According to ML-r2SCAN, M′-type neodymium orthotantalate(010) (remark: 4f levels left out) has an E_vac − E_VBM of 7.5 eV. At the ML-r2SCAN+rVV10 level, the (0001) surface of NdHCl2 (space group P63/mmc) (remark: 4f levels left out) shows an E_vac − E_VBM of 7.7 eV. At the ML-r2SCAN+rVV10 level, Mg2ZnTe2Se(100) (space group Cmc2_1, No. 36) shows an E_vac − E_VBM of 6.2 eV. According to ML-r2SCAN, the (001) surface of Cu10Hg3Zn2Sn5S20 (space group C2) has an E_vac − E_VBM of 5.2 eV. At the ML-r2SCAN+rVV10 level, ZnSi8P(01-16) (space group P-3m1, No. 164) shows an E_vac − E_VBM of 4.9 eV. According to ML-r2SCAN, ZnGa4SnSi3O15(001) (space group P2_1/m, No. 11) has an E_vac − E_VBM of 8.1 eV. According to ML-r2SCAN, Ca3Mg4ZnF16(110) (space group P4/nbm, No. 125) has an E_vac − E_VBM of 8.4 eV. At the ML-r2SCAN+rVV10 level, NaLuCr2O8(001) (space group I-4m2, No. 119) shows an E_vac − E_VBM of 7.7 eV. At the ML-r2SCAN level, Sr2LaAgF8(112) (space group I4/mmm, No. 139) shows an E_vac − E_VBM of 6.1 eV. According to ML-r2SCAN, the (20-1) surface of SmAcBe2O5 (space group C2) (remark: 4f levels left out) has an E_vac − E_VBM of 5.1 eV. According to ML-r2SCAN, Rb2NaP3O6S3(100) (space group P2_13, No. 198) has an E_vac − E_VBM of 5.8 eV. At the ML-r2SCAN level, SrHo2PtO5(100) (space group P4/mbm, No. 127) (remark: 4f levels left out) shows an E_vac − E_VBM of 3.1 eV.